ML estimates:

[ML-r2SCAN] Sn2Pt2Rh2TiHf in P-4m2, No. 115: unscreened plasma frequency = 3.6 eV
[ML-r2SCAN] ScCuSeF(110) surface in Pmma, No. 51: surface energy per unit area = 0.4 J/m^2
[ML-r²SCAN with HSE06 band edges] ScP on GaAs(001) (remark: this method failed a lab check): n-type Schottky barrier height = 0.7 eV
[ML-r²SCAN+rVV10 with HSE06 band edges] cubic Nb(110)/trigonal MgI2(0001) interface (remark: this method failed a lab check): n-type Schottky barrier height = 0.7 eV
[ML-r²SCAN+rVV10] cubic MgTe2(100) with an orthorhombic Pt2Ge3(100) overlayer (remark: this method failed a lab check): work of separation = 1.1 J/m^2
[ML-r2SCAN] GeSi3C4 in P3m1, No. 156: modulus of rigidity = 192 GPa
[ML-r²SCAN+rVV10] glassy Al-Se-Sb-As (19 at.% Se, 12 at.% Sb and 11 at.% As, balance Al) (remark: a learned potential made the glass): Young's modulus = 64 GPa
[ML-r2SCAN] amorphous SiO2/HfO2 with a mixed-oxide dipole layer (75% B, 25% W) (remark: a learned potential made the glass; this method failed a lab check; the HfO2 is largely crystalline): ΔVth = -0.20 V